Properties predicted by machine learning for real and hypothetical materials.

Calculations on a copper-on-tellurium substitution in HgCd3Te4 (space group P-43m) (at the chemical potential limit most favorable to the defect) with ML-r2SCAN+rVV10 with HSE06 band edges (remark: further charges may be stable) yield a ΔE_f(q = +1) with the Fermi energy at the VBM of 1.44 eV. With ML-DFT-r2SCAN, we obtain for Ag8Pd2Ge (space group C2/m) a bare intraband plasma frequency ħω_p of 5.82 eV.